Estimates for ideal, clean interfaces

## rock salt-structured LiF(001)–Be(0001) interface
surrogate r²SCAN+rVV10 results
remark: this method failed a lab check: a work of adhesion's change between two substrates
W_sep: 0.3 J/m²

## Ti-terminated 211 MAX-structured Ti2GaC(0001)–Pt(111) interface
surrogate r²SCAN+rVV10 results
remark: this method has passed no lab check, and failed one on pairs that react
W_sep: 6.1 J/m²

## Fm-3m GeTe(110) covered by Fd-3m ZnAl2O4(110)
surrogate r²SCAN+rVV10 results
W_sep: 1 J/m²

## P-421m AgYTe2(001) covered by P6/mmm YB2(10-11)
surrogate r²SCAN+rVV10 results
remark: this method failed a lab check: work of separation
W_sep: 1.4 J/m²

## Pm-3m TiTc(110) on P63/mmc Nb2AlC(0001)
surrogate r²SCAN+rVV10 results
W_sep: 5.4 J/m²

## R3m KBrO3(11-20) covered by C2/m NbTe2(20-1)
surrogate r²SCAN+rVV10 results
remark: this method failed a lab check: work of separation
W_sep: 0.2 J/m²

## R-3m Bi4Se3(0001) on I4/mcm Mo2B(101)
surrogate r²SCAN+rVV10 results
W_sep: 2.2 J/m²

## Pnma LaYO3(001) on P-4m2 InGaAs2(100) [zincblende (110)]
surrogate r²SCAN+rVV10 results
W_sep: 1.2 J/m²

## R-3c Ga2O3(01-12) covered by I4/mcm Ta5Ge3(110)
surrogate r²SCAN+rVV10 results
remark: this method failed a lab check: work of separation
W_sep: 2.8 J/m²

## Pnnm RuP2(010) on P212121 ZnO2H2(001)
surrogate r²SCAN+rVV10 results
W_sep: 1.3 J/m²

## Pnma Ni3B(001) covered by Pnnm NiSb2(010)
surrogate r²SCAN+rVV10 results
W_sep: 2.9 J/m²

## P63/mmc Sc2O2S(0001) covered by Fm-3m Au(111)
surrogate r²SCAN+rVV10 results
remark: this method failed a lab check: work of separation
W_sep: 0.7 J/m²

## P3121 BeF2(10-10) covered by I4/mcm Ta5Ge3(110)
surrogate r²SCAN+rVV10 results
remark: this method failed a lab check: work of separation
W_sep: 1.1 J/m²

## Fd-3m YIr2(100) covered by Cmcm HfSi2(010)
surrogate r²SCAN+rVV10 results
W_sep: 4.8 J/m²

## I4/mmm TiAl3(101) on P4/nmm Ta2Se(001)
surrogate r²SCAN+rVV10 results
W_sep: 1 J/m²

## P63mc BeO(10-10) covered by P63/mmc Li3As(10-10)
surrogate r²SCAN+rVV10 results
W_sep: 0.7 J/m²

## P63/mmc MoTe2(0001) covered by C2/m Nb2Se(100)
surrogate r²SCAN+rVV10 results
remark: this method failed a lab check: work of separation
W_sep: 0.8 J/m²

## I4/mmm Bi2O2Te(101) covered by P-3m1 Sc2C(0001)
surrogate r²SCAN+rVV10 results
remark: this method failed a lab check: work of separation
W_sep: 3.6 J/m²

## Pm-3m ScPt(110) covered by Fm-3m HfC(100)
surrogate r²SCAN+rVV10 results
W_sep: 2.1 J/m²

## Fd-3m LuIr2(111) on Pm-3m VRh3(100)
surrogate r²SCAN+rVV10 results
W_sep: 5 J/m²

## I4/mmm Mn2Au(110) covered by Pm-3m ZrIr3(111)
surrogate r²SCAN+rVV10 results
W_sep: 4 J/m²

## Fm-3m Cu(100) on P63/mmc WSe2(0001)
surrogate r²SCAN+rVV10 results
remark: this method failed a lab check: work of separation
W_sep: 0.9 J/m²

## R-3m RbLaS2(10-14) covered by Fd-3m YPt2(110)
surrogate r²SCAN+rVV10 results
remark: this method failed a lab check: work of separation
W_sep: 1.3 J/m²

## R-3m PdCoO2(01-12) covered by Fm-3m NiSi2(110)
surrogate r²SCAN+rVV10 results
W_sep: 2.1 J/m²